Surrogate-model predictions

[surrogate r2SCAN+rVV10] Al₃Sc(111)/TiN(001) interface (remark: this method has passed no lab check, and failed one on pairs that react): separation work = 1.65 J/m2
[surrogate r2SCAN+rVV10] P63/mmc Re(10-11) on P21/c MoO2(100): ideal work of separation (W_sep) = 2.81 J/m2
[surrogate r2SCAN+rVV10] Pca2₁ ZrO₂(110) covered by Fd-3m Bi₂Ir₂O₇(100) (remark: this method failed a lab check: work of separation): ideal work of separation (W_sep) = 1.3 J/m2
[surrogate r2SCAN+rVV10] Pnma TiB(101) covered by I4/mcm Ni₂B(101): ideal work of separation (W_sep) = 4.52 J/m2
[surrogate r2SCAN+rVV10] 4H SiC(10-10) covered by I4₁/amd TbPO₄(110): ideal work of separation (W_sep) = 1.52 J/m2
[surrogate r2SCAN+rVV10] Fm-3m HfN(100) on Pm-3m ScAl3(110): ideal work of separation (W_sep) = 1.8 J/m2
[surrogate r2SCAN+rVV10] P-6m2 NbN(10-12) covered by R-3m LiPb(01-12): ideal work of separation (W_sep) = 2.15 J/m2
[surrogate r2SCAN+rVV10] R-3m KBiS₂(10-14) covered by P6₃/mcm Hf₅Al₃N(10-11) (remark: this method failed a lab check: work of separation): ideal work of separation (W_sep) = 2.28 J/m2